| compound | symmetry | functional | result |
|---|---|---|---|
| ZrMnVFe5B2 | P4/mbm | ML-DFT-r2SCAN | free-carrier plasma frequency 2.6 eV |
| Ti5Mn6Se15 | R-3m | ML-DFT-r2SCAN | free-carrier plasma frequency 1.2 eV |
| Ba4Mg7Ti2GaPd2 | C2/m | ML-DFT-r2SCAN | free-carrier plasma frequency 1.9 eV |
| V9Zn8As5P13 | P-3m1 | ML-DFT-r2SCAN | free-carrier plasma frequency 1.6 eV |
| Y-Sr-Sn compound YSr2Sn | P63/mmc | ML-DFT-r2SCAN | free-carrier plasma frequency 1.8 eV |
| platinum telluride (PtTe3) | Im-3m | ML-r²SCAN+rVV10, from the Fermi surface | average plasma frequency ωp 7.3 eV |
| Sr-Ca-Pt compound SrCa2Pt9 | R-3m | ML-DFT-r2SCAN | free-carrier plasma frequency 3.5 eV |
| TaNb2Bi | I4/mmm | ML-DFT-r2SCAN | free-carrier plasma frequency 3.5 eV |
| strontium lanthanum copper silicide (SrLaCu2Si2) | P-3m1 | ML-DFT-r2SCAN | free-carrier plasma frequency 3.4 eV |
| W-Rh-In compound WRh6In | P4/mmm | ML-DFT-r2SCAN | free-carrier plasma frequency 4.6 eV |
| Au4In2GeSb | Fmmm | ML-DFT-r2SCAN | free-carrier plasma frequency 7.9 eV |
| Mn-In-Ga-Pd compound Mn7In28GaPd36 | Cm | ML-DFT-r2SCAN | free-carrier plasma frequency 4.5 eV |